Estimates for ideal, clean interfaces

Co(0001)/VB(101) / ML-predicted r²SCAN+rVV10 (remark: this method has passed no lab check, and failed one on pairs that react) / ideal work of separation (W_sep) 4.25 J/m²
tetragonal W₅Si₃(100)/cubic HfN(100) interface / ML-predicted r²SCAN+rVV10 / separation work 2.03 J/m²
tetragonal GeO₂(100)/skutterudite IrAs₃(110) interface / ML-predicted r²SCAN+rVV10 / separation work 1.05 J/m²
tetragonal NbPd₃(101)/tetragonal MnIr(110) interface / ML-predicted r²SCAN+rVV10 / separation work 4.44 J/m²
hexagonal Ti(0001)/hexagonal K₃P(10-10) interface / ML-predicted r²SCAN+rVV10 (remark: this method failed a lab check: work of separation) / separation work 1.05 J/m²
Pm-3m Pd3Sn(100) on Pm-3m Na3OCl(100) / ML-predicted r²SCAN+rVV10 (remark: this method failed a lab check: work of separation) / separation work 1.3 J/m²
I4/mcm Nb5Ge3(101) on Pnna BiTaO4(010) / ML-predicted r²SCAN+rVV10 (remark: this method failed a lab check: work of separation) / separation work 2.19 J/m²
orthorhombic TiGe₂(111)/hexagonal MoSe₂(0001) interface / ML-predicted r²SCAN+rVV10 (remark: this method failed a lab check: work of separation) / separation work 0.37 J/m²
Immm Ti3B4(001) on P6/mmm TaB2(0001) / ML-predicted r²SCAN+rVV10 / separation work 4.26 J/m²
bcc Mo(100)/hexagonal Tm(10-10) interface / ML-predicted r²SCAN+rVV10 / separation work 3.5 J/m²
orthorhombic Nb₂C(100)/cubic HfN(100) interface / ML-predicted r²SCAN+rVV10 / separation work 3.31 J/m²
tetragonal SrGa₄(103)/tetragonal Ta₃B₂(111) interface / ML-predicted r²SCAN+rVV10 / separation work 2.84 J/m²
Fm-3m LaH2(111) on Im-3m W(111) / ML-predicted r²SCAN+rVV10 / separation work 2.5 J/m²
hexagonal Ta₂GaC(0001)/monoclinic InNbO₄(010) interface / ML-predicted r²SCAN+rVV10 (remark: this method failed a lab check: work of separation) / separation work 2.84 J/m²
TaN(11-20) (P-6m2)/rhombohedral MgAl₂Se₄(0001) interface / ML-predicted r²SCAN+rVV10 (remark: this method failed a lab check: work of separation) / separation work 0.71 J/m²
hexagonal Nb₃Se₄(10-10)/monoclinic TaSb₂(001) interface / ML-predicted r²SCAN+rVV10 / separation work 1.66 J/m²
trigonal GeO₂(10-10)/monoclinic NiPS₃(001) interface / ML-predicted r²SCAN+rVV10 / separation work 0.63 J/m²
Cmcm ZrSi2(010) on Cmce CoGe2(110) / ML-predicted r²SCAN+rVV10 / separation work 3.57 J/m²
orthorhombic Nb₅B₆(010)/tetragonal BiOI(001) interface / ML-predicted r²SCAN+rVV10 (remark: this method failed a lab check: work of separation) / separation work 1.04 J/m²
Ru(0001)/Mg-terminated MgB₂(0001) / ML-predicted r²SCAN+rVV10 (remark: this method has passed no lab check, and failed one on pairs that react) / ideal work of separation (W_sep) 3.56 J/m²
NaCl-type NdS(100)/tetragonal CuInSe₂(110) interface / ML-predicted r²SCAN+rVV10 (remark: this method failed a lab check: work of separation) / separation work 1.02 J/m²
Ta(110)/SrO-terminated SrTiO₃(001) / ML-predicted r²SCAN+rVV10 (remark: this method failed a lab check: a work of adhesion's change between two substrates) / ideal work of separation (W_sep) 1.63 J/m²
tetragonal Cu₂ZnGeS₄(110)/cubic BaO(100) interface / ML-predicted r²SCAN+rVV10 / separation work 0.54 J/m²
P-31c Ti3O(0001) on Fm-3m K2S(111) / ML-predicted r²SCAN+rVV10 (remark: this method failed a lab check: work of separation) / separation work 0.48 J/m²